Estimated by a model fitted to DFT

With ML-estimated r2SCAN+rVV10, we obtain for P6/mmm TiB2(0001) on Fd-3m YPt2(110) a work of interfacial separation of 4.72 J/m2.

Calculations on MAX-phase Ti₂AlN(0001) on top of orthorhombic NiGe(101) with ML-estimated r2SCAN+rVV10 yield a work of interfacial separation of 4.48 J/m2.

With ML-estimated r2SCAN+rVV10, we obtain for cubic ScSe(100) on top of hexagonal VP(101̄0) a work of interfacial separation of 1.39 J/m2.

With ML-estimated r2SCAN+rVV10, we obtain for tetragonal HfH₂(101) on top of chalcopyrite CuInTe₂(110) (remark: this method failed a lab check: work of separation) a work of interfacial separation of 1.19 J/m2.

Calculations on L12 VRh₃(110) on top of rock-salt TbAs(100) with ML-estimated r2SCAN+rVV10 yield a work of interfacial separation of 2.93 J/m2.

With ML-estimated r2SCAN+rVV10, we obtain for wurtz-stannite AgCd₂GaS₄(100) on top of tetragonal ZnGeAs₂(110) a work of interfacial separation of 0.65 J/m2.

Calculations on Pm-3m RuAl(100) on P4/mmm CuAu(110) with ML-estimated r2SCAN+rVV10 yield a work of interfacial separation of 3.64 J/m2.

Calculations on I-42m V3S(101) on C2/c Nb2O5(001) with ML-estimated r2SCAN+rVV10 (remark: this method failed a lab check: work of separation) yield a work of interfacial separation of 2.21 J/m2.

Calculations on antifluorite K₂S(110) on top of rosiaite-type PbSb₂O₆(101̄2) with ML-estimated r2SCAN+rVV10 yield a work of interfacial separation of 1.14 J/m2.

Calculations on the interface between Pt(001) and Al-terminated Ti₂AlN(0001) with ML-estimated r2SCAN+rVV10 (remark: this method has passed no lab check, and failed one on pairs that react) yield a work of separation (WoS) of 5.45 J/m2.

Calculations on cubic ScPt₃(111) on top of cubic BaMoO₃(100) with ML-estimated r2SCAN+rVV10 yield a work of interfacial separation of 2.29 J/m2.

With ML-estimated r2SCAN+rVV10, we obtain for Fm-3m ZrN(100) on P4/mbm YB4(001) a work of interfacial separation of 3.03 J/m2.